Machine-learning estimates, not calculations

Q: What does ML-estimated DFT (r2SCAN) give for diffusion of the P_Nb-V_Nb complex in bcc Nb (space group Im-3m, no. 229)?
A: The migration barrier is 1.06 eV.

Task: estimate the surrogate hybrid DFT (HSE06) result for the Ti_Al–Fe_Al pair in α-Al2O3.
Answer: binding energy (positive if they attract) (Fe_Al(-2) + Ti_Al(-1) → Fe_Al–Ti_Al(-3)) -0.43 eV